Estimated by a model fitted to DFT

When the Ge_Sr-V_Ti complex in tetragonal SrTiO3 is calculated with estimated HSE06, the energy lowering upon pairing, Ge_Sr(+2) + v_Ti(-4) → Ge_Sr–v_Ti(-2) is 0.9 eV.

We ran ML-estimated HSE06 on B occupying one Si site paired with P at a site normally held by Ge at nearest-neighbour distance in SiGe, ordered as zinc blende (the real alloy is random) and found that its Fermi-level-dependent binding energy at the conduction band's bottom is 0.3 eV.

We ran ML-predicted HSE06 on a complex of a Be atom at an interstitial site and a Cr_i interstitial in monoclinic HfO2 and found that its charge-conserving binding energy for Be_i(+2) + Cr_i(+3) → Be_i–Cr_i(+5) is -1.05 eV.

We ran ML-predicted HSE06 on an extra Ni atom between lattice sites and an interstitial Ga atom side by side in wurtzite GaN and found that its charge-neutral pair binding energy is 0.76 eV.

We ran estimated HSE06 on Pt at a Si site paired with interstitial Cr in diamond cubic Si [Fd-3m] and found that its stabilization energy of the pair in Pt_Si(0) + Cr_i(+1) → Pt_Si–Cr_i(+1) is 0.85 eV.

When the Be_Al-In_Al pair in zinc-blende AlAs is calculated with surrogate HSE06, the binding energy when E_F lies at the conduction band's bottom is 0.05 eV.

We ran ML-HSE06 on the Ni_i defect and In on the B sublattice side by side in h-BN [P63/mmc] and found that its reaction energy gain for In_B(0) + Ni_i(+2) → In_B–Ni_i(+2) is 0.82 eV.

We ran estimated HSE06 on Be on Mg's site next to interstitial K in rock-salt MgO and found that its binding energy (positive if they attract) (Be_Mg(-1) + K_i(+1) + e⁻ → Be_Mg–K_i(-1)) is 1.21 eV.

We ran ML-predicted HSE06 on P in place of one O atom next to an extra, interstitial Cr atom in rutile SnO2 and found that its binding energy (Fermi level at the valence band's top) is -3.17 eV.

We ran estimated HSE06 on the 1NN complex of the Sc_Zr substitutional defect with W on the Zr sublattice in HfZrO4 [Pc] (an ordered alloy) and found that its defect-pair binding energy for Sc_Zr(-1) + W_Zr(-3) → Sc_Zr–W_Zr(-4) is -0.29 eV.

We ran ML-predicted HSE06 on the 1NN complex of substitutional Ni on the Al site with Nb substituting for Al in alpha-Al2O3 and found that its charge-conserving binding energy for Nb_Al(+1) + Ni_Al(-1) → Nb_Al–Ni_Al(0) is 0.76 eV.

We ran ML-predicted HSE06 on a complex of Be on the Sc sublattice and an extra Li atom between lattice sites at nearest-neighbour separation in bixbyite Sc2O3 and found that its neutral complex dissociation energy is 5.52 eV.

When the nearest-neighbour configuration of a single S atom replacing N and substitutional C on the N site in β-Si3N4 is calculated with estimated HSE06, the binding energy when E_F lies at the conduction band's bottom is -0.65 eV.

We ran ML-HSE06 on the In-on-Al substitution and Mn substituting for Al on neighbouring sites in wurtzite AlN and found that its complex binding energy for total charge -1 is -0.02 eV.

We ran surrogate HSE06 on Mn on Al's site next to Mo on La's site in rhombohedral LaAlO3 and found that its charge-neutral pair binding energy is 1.35 eV.

When a complex of a vacancy on the Se sublattice and Na on the W sublattice at nearest-neighbour separation in 2H-WSe2 is calculated with ML-predicted HSE06, the binding energy (positive if they attract) (between neutral defects) is 1.66 eV.

When a Sn_C substitution beside B in place of one Si atom in 4H-SiC is calculated with surrogate HSE06, the complex binding energy, B_Si(-1) + Sn_C(0) → B_Si–Sn_C(-1) is 1.32 eV.

When the Cl_S-In_Zn complex in zinc-blende ZnS is calculated with estimated HSE06, the binding energy (positive if they attract) (between neutral defects) is 0.55 eV.

We ran ML-predicted HSE06 on the Br_O-Si_Ge pair in rutile GeO2 [P42/mnm] and found that its binding energy, neutral complex from neutral partners is -0.02 eV.

We ran ML-HSE06 on N at a site normally held by O next to La at a site normally held by Y in cubic Y2O3 [Ia-3] and found that its binding energy of the complex formed via La_Y(0) + N_O(-1) → La_Y–N_O(-1) is 0.09 eV.

We ran surrogate HSE06 on a complex of the Sc-on-Si substitution and substitutional La on the Hf site at nearest-neighbour separation in zircon-type HfSiO4 and found that its binding energy (attraction positive) for La_Hf(0) + Sc_Si(+1) → La_Hf–Sc_Si(+1) is 0.44 eV.

We ran surrogate HSE06 on an extra F atom between lattice sites in the first coordination shell of interstitial Be in bulk 2H-WS2 and found that its binding energy evaluated at mid-gap is 1.19 eV.

We ran ML-predicted HSE06 on As substituting for O paired with Ca on the Ga sublattice at nearest-neighbour distance in β-Ga2O3 [C2/m] and found that its complex binding energy with E_F at mid-gap is 0.81 eV.

We ran ML-estimated HSE06 on an extra H atom between lattice sites adjacent to Ba occupying one Si site in sinoite (Si2N2O) and found that its energy released by the reaction Ba_Si(-2) + H_i(-1) → Ba_Si–H_i(-3) is -0.73 eV.

We ran ML-estimated HSE06 on the Sn_La-V_O pair in hexagonal La2O3 and found that its stabilization energy of the pair in Sn_La(-1) + v_O(-1) → Sn_La–v_O(-2) is 1.33 eV.

We ran ML-HSE06 on Sc on Ga's site next to Sr on Ga's site in zinc-blende GaAs and found that its binding energy for Sc_Ga(0) + Sr_Ga(-1) → Sc_Ga–Sr_Ga(-1) is 0 eV.

When the first-neighbour pair formed by P occupying one Zn site and O occupying one Se site in zinc-blende ZnSe is calculated with ML-predicted HSE06, the complex binding energy for total charge -1 is 0.57 eV.

We ran ML-HSE06 on Lu replacing an In atom beside Be in place of one Zn atom in crystalline InGaZnO4, with Ga and Zn ordered in rows and found that its binding energy when E_F lies at the valence band's top is 0.06 eV.

We ran ML-HSE06 on one Cu atom in an interstitial position directly beside As at a site normally held by Si in α-quartz SiO2 and found that its binding energy, neutral complex from neutral partners is 4.34 eV.

When a nearest-neighbor pair of O on the P site and a C_P substitution in zinc-blende GaP is calculated with estimated HSE06, the pair binding energy for a Fermi level at the valence band's top is 0.5 eV.

We ran ML-estimated HSE06 on the N_O-Y_In complex in bixbyite In2O3 and found that its binding energy (positive if they attract) (Fermi level at the host's own trapped hole's level) is -0.27 eV.

When one Mg atom in place of a host Zr atom directly beside a single Mn atom replacing Zr in monoclinic ZrO2 [P21/c] is calculated with ML-HSE06, the binding energy at E_F = the host's own trapped hole's level is -0.09 eV.